Machine-learning estimates for possibly hypothetical materials (not simulated directly)

| Formula | Space group | Method | Enthalpy of formation [eV atom⁻¹] |
|---|---|---|---|
| BaCuAl6 | P4/mmm | ML-DFT-r2SCAN | -0.2 |
| CuNi2Y5 | I4/mcm, tetragonal | ML-DFT-r2SCAN | -0.2 |
| Ga4AuRh2Mn | R-3m, rhombohedral | ML-DFT-r2SCAN | -0.4 |
| RaV2P4O14 | P-1, triclinic | ML-r2SCAN+U | -2.7 |
| CuMn2 | Immm, orthorhombic | ML-DFT-r2SCAN | 0.0 |
| SrGaSb | P3m1 | ML-r2SCAN+rVV10 | -0.8 |
| Pr2CrGe5Ir3Pt2 | P-3m1, trigonal | ML-DFT-r2SCAN | -0.7 |
| Cu16VZn7O16 | R-3m, rhombohedral | ML-r2SCANh | -1.0 |
| Rh2CrY | F-43m, cubic | ML-DFT-r2SCAN | -0.4 |
| ZnNiNb | P63/mmc, hexagonal | ML-DFT-r2SCAN | -0.2 |
| Bi10Mn2Mg | P2221, orthorhombic | ML-DFT-r2SCAN | 0.0 |
| Zn2TeSe | Pna21, orthorhombic | ML-DFT-HSE06 | -0.7 |
| copper magnesium tin sulfide (Cu2MgSnS4) | I-4, tetragonal | ML-r2SCAN+rVV10 | -0.7 |
| C28H26N4O10S2 | P-1, triclinic | ML-r2SCAN+rVV10 | -0.3 |
| SnIn3Ag | Fmmm, orthorhombic | ML-DFT-r2SCAN | 0.1 |
| Nb2NiCu | P4/mmm | ML-DFT-r2SCAN | 0.0 |